{"formula": "MgV4Se8", "sg": "F-43m", "case": "(100) surface, from the bulk band edges", "xc": "ML-HSE06", "ionization potential [eV]": 5.94}
{"formula": "orthorhombic CsNSeSi(1 2 1)", "sg": "Pnma, orthorhombic", "case": "from the bulk band edges", "xc": "ML-r2SCAN+rVV10", "ionization potential [eV]": 4.54}
{"formula": "tetragonal CaLiN(2 1 1)", "sg": "P4_2/mmc, tetragonal", "case": "from the bulk band edges", "xc": "ML-HSE06", "ionization potential [eV]": 3.04}
{"formula": "tetragonal MgO4SnZn(1 0 0)", "sg": "P4_122, tetragonal", "case": "from the bulk band edges", "xc": "ML-r2SCAN+U", "ionization potential [eV]": 6.64}
{"formula": "orthorhombic N2Sr2Zn(0 1 0)", "sg": "Ibam, orthorhombic", "case": "from the bulk band edges", "xc": "ML-r2SCAN", "ionization potential [eV]": 2.33}
{"formula": "monoclinic AsPS3(0 1 1)", "sg": "P2_1/m, monoclinic", "case": "from the bulk band edges", "xc": "ML-r2SCAN+rVV10", "ionization potential [eV]": 5.93}
{"formula": "trigonal CaFe2O8Ti2(3-2-11)", "sg": "P-3, trigonal", "case": "from the bulk band edges", "xc": "ML-r2SCAN", "ionization potential [eV]": 7.55}
{"formula": "Cs4AsS5", "sg": "C2/m", "case": "(111) surface, from the bulk band edges", "xc": "ML-HSE06", "ionization potential [eV]": 4.23}
{"formula": "hexagonal Br6Mn4O(10-10)", "sg": "P6_3mc, hexagonal", "case": "from the bulk band edges", "xc": "ML-r2SCAN+rVV10", "ionization potential [eV]": 6.52}
{"formula": "orthorhombic HgMoO6Ti(0 1 0)", "sg": "Pmm2, orthorhombic", "case": "from the bulk band edges", "xc": "ML-r2SCAN", "ionization potential [eV]": 7.36}
{"formula": "rhombohedral Pb3S6W(21-34)", "sg": "R-3, rhombohedral", "case": "from the bulk band edges", "xc": "ML-r2SCAN", "ionization potential [eV]": 5.23}
{"formula": "monoclinic GdRbS4Si(1 0 0)", "sg": "P2_1, monoclinic", "case": "from the bulk band edges", "xc": "ML-r2SCAN+rVV10", "ionization potential [eV]": 4.82}